Output of a DFT surrogate

ML-DFT (r2SCAN) predicts that a (212)-oriented TcW surface in P4/nmm has a work function of 4.29 eV.
ML-DFT (PBEsol) gives a (20-3)-oriented La8O24Sc7Sr surface in P-1 a work function of 5.87 eV.
ML-DFT (r2SCAN) gives a (010)-oriented B5Sc2Ti surface in Cmcm a work function of 3.38 eV.
ML-DFT (r2SCAN) gives a (001)-oriented GeMo3 surface in P42/nbc a work function of 4.49 eV.
ML-DFT (r2SCAN) predicts that the (112) surface of Fe4Rh3 in C2/m has a work function of 4.74 eV.
ML-DFT (r2SCAN) gives a (121)-oriented Pt4Si4Y3 surface in Immm a work function of 3.91 eV.
ML-DFT (r2SCAN) predicts that a (21-31)-oriented CNSnY3 surface in R-3m has a work function of 3.06 eV.
ML-DFT (r2SCAN) gives a (103)-oriented Cu2LaPd4Y surface in P4/nmm a work function of 3.44 eV.
ML-DFT (LDA) gives the (0001) surface of YTm3Ga2Te2 in P-6c2 a work function of 4.38 eV.
ML-DFT (PBEsol) predicts that a (103)-oriented OS2Y3 surface in Immm has a work function of 2.35 eV.
ML-r2SCAN+D4 predicts that a (20-3)-oriented Bi2Pr3 surface in C2/m has a work function of 3.17 eV.
ML-r2SCAN+rVV10 gives a (111)-oriented AlAuY2 surface in Fm-3m a work function of 3.12 eV.